Machine-learning estimates, not calculations

According to ML-predicted HSE06, Cl on O's site next to Sc on Ga's site in beta-Ga2O3 (C2/m) has an E_b for Cl_O^{•} + Sc_Ga^{×} ⇌ (Cl_O–Sc_Ga)^{•} (positive means attraction) of -0.13 eV.
At the ML-estimated HSE06 level, a nearest-neighbor F_O–Y_Si pair in HfSiO4 (I41/amd) (remark: shallow levels aren't counted) shows a charge-state transition level (+1/0) referenced to the VBM of 0.78 eV.